These calculated values have been blurred a little, so none is exact.

Our approximate HSE06+SOC estimate of the n-SBH change for the As dopant occupying the Ge position surrounded by 8 Ti and 1 Si within amorphous Ti₀.₆₂(Si,Ge)0.38 in contact with Si₀.₅Ge₀.₅ (site 7 of sample 1) is 0.01 eV.
For the phosphorus atom replacing silicon at film site 19, with 7 titanium and 2 silicon neighbours, in wide sample 5 of an amorphous Ti₀.₅₀Si₀.₅₀ contact to silicon, the n-SBH change expected from approximate HSE06 (VASP, unrelaxed, datasets: semicore) is about 0.10 eV.
The approximate HSE06+SOC result for the n-SBH change of sample 26 of the contact of amorphous Ti₀.₅₀Si₀.₅₀ on silicon with Si replaced by As at plane 4, site 4 (4 Si neighbours) is about -0.7 eV.
Approximate r2SCAN (Ansatz, unrelaxed) n-SBH change for Si-site Ga at the junction of amorphous Ti₀.₃₃(Si,Ge)0.67 with Si₀.₅Ge₀.₅ (sample no. 4, layer 3, site no. 1, local environment: 3 Ge, 1 Si): about 0.61 eV.
The approximate r2SCAN (VASP, relaxed) value of the n-SBH change for sample 2 of the contact of amorphous Zr₀.₅₀Si₀.₅₀ on silicon with Si replaced by Sn at plane 4, site 1 (4 Si neighbours) is about -0.18 eV.
Question: For substitutional Sb on Ge site 3 of plane 4, with 3 Ge and 1 Si nearest neighbors, in sample 3 of an amorphous Ti₀.₅₀(Si,Ge)0.50 contact to Si₀.₅Ge₀.₅, what is the n-SBH change in approximate r2SCAN (VASP, relaxed)? Answer: -0.5 eV.
The approximate HSE06+SOC functional places the n-SBH change for As for Si in plane 5 (site 1, with 4 Si as neighbours) at a contact of amorphous Ti0.50Si0.50 on Si, wide sample 1 at about -0.35 eV.
For reference, the approximate r2SCAN (VASP, unrelaxed, k points: 3) n-SBH change for a substitutional phosphorus dopant at the a-Ti₀.₅₀(Si,Ge)0.50-on-Si₀.₅Ge₀.₅ contact (wide sample 10, atomic layer 3, Si site 1, neighbouring atoms: 1 Ge and 3 Si) is about -0.38 eV.
Within the approximate r2SCAN (VASP, relaxed, spin orbit: False) approximation, the n-SBH change for sample 4 of the contact of amorphous Pt₀.₅₀Si₀.₅₀ on silicon with Si replaced by In at plane 4, site 1 (4 Si neighbours) takes the value 0.2 eV.
Within the approximate r2SCAN (Ansatz, on VASP's structure) approximation, the n-SBH change for sample 3 of the contact of amorphous Co₀.₅₀Si₀.₅₀ on silicon with Si replaced by Ga at plane 3, site 4 (4 Si neighbours) takes the value 0.5 eV.
Checked the approximate HSE06 (VASP, unrelaxed) n-SBH change for As for Si in plane 3 (site 2, with 2 Ge and 2 Si as neighbours) at a contact of amorphous Ti0.50(Si,Ge)0.50 on Si0.5Ge0.5, sample 12 and got -0.98 eV.
The approximate r2SCAN (Ansatz, on VASP's structure) result for the n-SBH change of a substitutional antimony impurity at the amorphous-Ti₀.₅₀Si₀.₅₀-on-Si contact (sample 15, atomic plane 2, Si site 4, first shell of 1 Ti and 4 Si) is about -0.14 eV.
Checked the approximate r2SCAN (VASP, unrelaxed) n-SBH change for sample 1 of the contact of amorphous Pt₀.₅₀Si₀.₅₀ on silicon with Si replaced by Sb at plane 1, site 1 (4 Si neighbours) and got -0.35 eV.
Result for Si-site Ga at the junction of amorphous Ti₀.₅₀(Si,Ge)0.50 with Si₀.₅Ge₀.₅ (sample no. 13, layer 3, site no. 2, local environment: 1 Ge, 3 Si), approximate HSE06+SOC level, n-SBH change: 0.4 eV.
Based on approximate HSE06 (VASP, unrelaxed, k points: 2), the n-SBH change for a substitutional phosphorus impurity at the amorphous-Ni₀.₅₀Si₀.₅₀-on-Si contact (sample 2, atomic plane 1, Si site 3, first shell of 2 Ni and 2 Si) is estimated at -0.5 eV.
Using approximate HSE06+SOC, we find that the n-SBH change for Si-site Se at the junction of amorphous Ti₀.₅₀(Si,Ge)0.50 with Si₀.₅Ge₀.₅ (sample no. 13, layer 3, site no. 2, local environment: 1 Ge, 3 Si) is -0.6 eV.
Property: n-SBH change; system: As_Si in the film at the a-Ti₀.₅₀Si₀.₅₀/Si interface (sample 8, site 2, neighbors: 2 Ti, 4 Si); approximate HSE06+SOC value: -0.06 eV.
Here the n-SBH change for Sn substituting for Si in atomic layer 1 (site 1, coordinated by 1 Ti, 2 Ge and 2 Si) in sample 9 of an amorphous Ti₀.₅₀(Si,Ge)0.50 contact on Si₀.₅Ge₀.₅ is given by approximate r2SCAN (Ansatz, on VASP's structure, spin orbit: False) as -0.04 eV.
